Estimated by a model fitted to DFT

HfN(100) on a FeRh(100) substrate by ML-estimated r2SCAN+rVV10 → ideal work of separation 3.01 J/m²
MgAu(110) on a RuO₂(100) substrate by ML-estimated r2SCAN+rVV10 → ideal work of separation 2.49 J/m²
NdScO₃(001) on a cubic GaN(110) substrate by ML-estimated r2SCAN+rVV10 → ideal work of separation 2.02 J/m²
t-HfO₂(101) on a SnS₂(0001) substrate by ML-estimated r2SCAN+rVV10 → ideal work of separation 0.48 J/m²
Fm-3m HfB12(100) on I4/m Nb5Te4(110) by ML-estimated r2SCAN+rVV10 → ideal work of separation 1.41 J/m²
Sr₃GeO(100) on a Ge₃N₄(101̄0) substrate by ML-estimated r2SCAN+rVV10 → ideal work of separation 2.9 J/m²
R-3m HgIn(01-12) on Im-3m V(110) by ML-estimated r2SCAN+rVV10 → ideal work of separation 2.79 J/m²
YRh₂(110) on a BaCeO₃(001) substrate by ML-estimated r2SCAN+rVV10 (remark: this method failed a lab check: work of separation) → ideal work of separation 2.01 J/m²